Neural-network predictions for possibly hypothetical materials (not simulated directly).

At the ML-r2SCAN meta-GGA level, Ba3Hf4Zn6Ag3Au4 [R32] shows a cohesive energy of 3.5 eV/atom. At the ML-r2SCAN meta-GGA level, SrPdSi2 [Pmmn] shows a cohesive energy of 4.5 eV/atom. At the ML-r²SCAN+rVV10 level, ZnIn2Ge2P4 [R-3m] shows a cohesive energy of 3.3 eV/atom. According to ML-r2SCAN meta-GGA, rhombohedral Cs3Cu3As2 [#166] has a cohesive energy of 2.8 eV/atom. According to ML-r2SCAN meta-GGA, cubic KNaMgCl4 [#215] has a cohesive energy of 3.4 eV/atom. At the ML-r2SCAN meta-GGA level, tetragonal Sc2Al [#127] shows a cohesive energy of 4.2 eV/atom. According to ML-r2SCAN meta-GGA, triclinic Ti2PtAuAl2 [#2] has a cohesive energy of 5.0 eV/atom. At the ML-r²SCAN+rVV10 level, monoclinic F10H8I2As2Pd [#15] shows a cohesive energy of 3.2 eV/atom. At the ML-r²SCAN+rVV10 level, trigonal CuAgPtO6 [#158] shows a cohesive energy of 3.8 eV/atom. At the ML-r2SCAN meta-GGA level, rhombohedral CaMn2Co5 [#166] shows a cohesive energy of 4.0 eV/atom. According to ML-r2SCAN meta-GGA, Ba2P7I [P213] has a cohesive energy of 3.7 eV/atom. At the ML-r2SCAN meta-GGA level, hexagonal Ca6Sc12Co5Rh3W2 [#194] shows a cohesive energy of 4.4 eV/atom. According to ML-r²SCAN+rVV10, K3Y3SnS8 [R-3m] has a cohesive energy of 4.8 eV/atom. At the ML-r2SCAN meta-GGA level, hexagonal CH3 [#194] shows a cohesive energy of 3.7 eV/atom. At the ML-r²SCAN+rVV10 level, monoclinic C18H12Br2O4 [#14] shows a cohesive energy of 5.2 eV/atom. According to ML-r²SCAN+rVV10, ZnAl2Se2S2 [C2] has a cohesive energy of 4.0 eV/atom. At the ML-r2SCAN meta-GGA level, tetragonal Ir2CuB2 [#139] shows a cohesive energy of 6.3 eV/atom. According to ML-r²SCAN+rVV10, Cr2BiGeS4 [Pmn21] has a cohesive energy of 3.9 eV/atom. At the ML-r²SCAN+rVV10 level, tetragonal Cr3NiTeSe2 [#139] shows a cohesive energy of 3.9 eV/atom. At the ML-r2SCAN meta-GGA level, tetragonal CaCu2Ge [#141] shows a cohesive energy of 3.7 eV/atom. According to ML-r²SCAN+rVV10, monoclinic K2BeS2 [#14] has a cohesive energy of 3.7 eV/atom. At the ML-r2SCAN meta-GGA level, monoclinic BiBS3 [#12] shows a cohesive energy of 3.9 eV/atom. According to ML-r2SCAN meta-GGA, trigonal TiPd2RuPt2Rh2 [#156] has a cohesive energy of 5.5 eV/atom. According to ML-r2SCAN meta-GGA, Sc11Ge4P3 [C2/c] has a cohesive energy of 5.0 eV/atom.